Surrogate-model predictions

Calculations on Mn substituting Si and migrating via a Si vacancy with charge +2 in 4H-SiC with ML-predicted r2SCAN yield a migration energy of 5.38 eV.
With surrogate r2SCAN, we obtain for Y_C bound to a nearest-neighbour C vacancy, q = 0 in C (space group Fd-3m) (diamond-cubic) a kinetic barrier to long-range diffusion of 9.25 eV.
With estimated r2SCAN, we obtain for the interstitial He atom with charge +2 in ZnTe (zinc-blende) a diffusion barrier of 0.75 eV.
With surrogate r2SCAN, we obtain for Se-site As with an adjacent Se vacancy, q = +1 in ZnSe (space group F-43m) (zinc-blende) a hopping barrier for long-range diffusion of 1.7 eV.
With estimated HSE06, we obtain for N_i^+2 in zinc-blende AlAs a migration energy of 1.73 eV.
With estimated r2SCAN, we obtain for Re atom at an interstitial site with charge 0 in wurtzite GaN a migration enthalpy of 1.17 eV.
With ML-predicted r2SCAN, we obtain for Co(i) [+2] in La2O3 (hexagonal) a long-range migration barrier of 0.94 eV.
With ML-estimated r2SCAN, we obtain for Li on the B site paired with a B vacancy, q = -1 in zinc-blende BAs a migration barrier of 3.36 eV.
With estimated r2SCAN, we obtain for the Fe interstitial in the +2 charge state in rhombohedral LiTaO3 a migration barrier of 1.64 eV.
Calculations on Pd migration by the interstitial mechanism in BN (space group P63/mmc) (hexagonal, charge +2) with estimated HSE06 yield a diffusion barrier of 0.46 eV.
Calculations on Re(Ca) diffusing via V(Ca) in the +3 charge state in CaF2 (fluorite-type) with estimated HSE06 yield a migration barrier of 3.08 eV.
With estimated r2SCAN, we obtain for Al-site W with an adjacent Al vacancy [0] in α-Al2O3 a migration barrier of 2.97 eV.
Calculations on N_i(+1) in zinc-blende GaP with estimated r2SCAN yield a migration barrier of 1.48 eV.
With ML-r2SCAN, we obtain for Ge migration by the interstitial mechanism in ZrO2 (space group P21/c) (monoclinic, charge +2) a long-range migration barrier of 2.96 eV.
Calculations on migration of interstitial Zr in CdTe (space group F-43m) (zinc-blende, charge +1) with ML-predicted r2SCAN yield a migration barrier of 1.27 eV.
Calculations on migration of interstitial Ni in Cu2O (space group Pn-3m) (cuprite, charge +3) with ML-estimated r2SCAN yield a migration energy of 0.65 eV.
Calculations on Nb_i [+2] in MgO (space group Fm-3m) (rock-salt) with surrogate r2SCAN yield a long-range migration barrier of 1.43 eV.
With ML-r2SCAN, we obtain for migration of interstitial P in AlN (space group P63mc) (wurtzite, charge +1) a migration barrier of 1.15 eV.
Calculations on Mn_i [+2] in Hf0.5Zr0.5O2 in hafnia's polar orthorhombic form, with Hf and Zr in alternate (001) planes with ML-predicted HSE06 yield a migration barrier of 2.48 eV.
With ML-predicted r2SCAN, we obtain for Pd_i [+2] in Si3N4 (space group P63/m) (β-phase) an energy barrier for diffusion (excluding formation) of 0.39 eV.
Calculations on Ca(Ti) diffusing via V(Ti) with charge -6 in TiO2 (rutile) with surrogate r2SCAN yield a kinetic barrier to long-range diffusion of 1.9 eV.
With ML-predicted r2SCAN, we obtain for Ga-site Ag with an adjacent Ga vacancy with charge +1 in zinc-blende GaSb a migration enthalpy of 1.35 eV.
With ML-estimated HSE06, we obtain for the -1 state of vacancy-mediated As_O (V_O partner) in Ga2O3 (β-phase) a long-range migration barrier of 3.89 eV.
Calculations on the Mn_Si-V_Si pair with charge +2 in silicon with surrogate HSE06 yield a long-range migration barrier of 1.65 eV.